Source of all values: a machine-learned model estimating the named method's output, not calculations or measurements. Some random noise has been added.

Next is Hf at an interstitial site at the junction of NbSi2 (CrSi2 type) and Ge(110) (remark: an idealized interface), where ML-estimated r2SCAN puts the interface segregation energy at -3.4 eV.
ML-estimated HSE06 puts the total cluster binding energy for a single SbAs3V defect in germanium (remark: all defects neutral) at 6.1 eV.
We report the ML-estimated HSE06 pair binding strength (energy by which the neutral pair lies below its separate neutral constituents) for Pt substituting for Sr with the Ti vacancy as its nearest neighbour in SrTiO3 as 4.0 eV.
Going by ML-estimated r2SCAN, the segregation energy per atom (most stable interface position minus a position inside the semiconductor) for the Nb_i defect sitting between the amorphous Al0.6Hf0.4O1.7 film and the SiGe(001) surface (remark: an idealized interface; a learned potential made the glass) should be 0.0 eV.
ML-estimated r2SCAN relaxed work of separation (impurity left on the energetically preferred surface) for the Cu(111)/anti-anatase-type Mo2N(001) interface with Cl at an areal density of 7.4 nm^-2 (remark: not checked against measurements): 0.2 J/m².
The ML-estimated HSE06 prediction for the neutral-pair binding energy of an interstitial O atom and Ba on the Ge sublattice on neighbouring sites in SiGe is 1.88 eV.
What does ML-estimated r2SCAN give for the interface segregation energy of LaGe on Si(110) with one As atom in place of a host Si atom at the interface (remark: an idealized interface)? about -1.4 eV.
For the pair binding energy of substitutional H next to a single Mo atom replacing Ge in germanium (remark: all defects neutral), ML-estimated HSE06 yields 1.9 eV.
For the association energy (energy released on pairing, with all species neutral) for a single Cl atom replacing O next to Fe at a site normally held by Si in zircon, ZrSiO4, the ML-estimated HSE06 value is 5.6 eV.
Using ML-estimated HSE06, we find that the defect-defect binding energy for Sb occupying one Si site in the first coordination shell of one Cr atom in an interstitial position in 4H-SiC (remark: all defects neutral) is about 0.45 eV.
ML-estimated r2SCAN segregation energy for the Al_Si substitutional defect at the boundary between SiGe(110) and a film of Fe3Si (remark: an idealized interface): -0.9 eV.
Our ML-estimated HSE06 estimate of the complex binding energy (sum of the two neutral formation energies minus that of the neutral pair) for the nearest-neighbour configuration of Si at a site normally held by O and one Ag atom in an interstitial position in rutile SnO2 is about 1.5 eV.
Property: pair binding energy (energy of the isolated neutral defects minus that of the neutral pair); system: BeO containing the vanadium interstitial and P occupying one O site as nearest neighbours; ML-estimated HSE06 value: about 6.8 eV.
Entry for Ag(111) on RuO2(110) (rutile structure) with 1/2 ML of H between them (remark: this method has passed no lab check, and failed one on pairs that react): ML-estimated r2SCAN+rVV10 relaxed separation energy per unit area = 1.0 J/m².
If you need the pair stabilization energy (energy saved by combining two neutral defects into a neutral complex) for the nearest-neighbour pair of Ag at an interstitial site and Mo at an interstitial site in ZrO2, ML-estimated HSE06 gives -0.1 eV.
The entry for the 1NN complex of an extra Ni atom between lattice sites with interstitial H in AlN (P63mc) records the ML-estimated HSE06 binding energy (neutral pair relative to its separate neutral parts, positive if bound) as 1.8 eV.
As for C on a host lattice site at the interface that Ge(110) forms with VGe2 (remark: an idealized interface), the dopant segregation energy (best interface site relative to the semiconductor interior, negative if the interface is preferred) with ML-estimated r2SCAN comes out at about -0.97 eV.
For a pair of adjacent defects in hexagonal La2O3 comprising a single Sb atom replacing La and one vanadium atom in an interstitial position, we find the ML-estimated HSE06 neutral-state binding energy to be 2.25 eV.
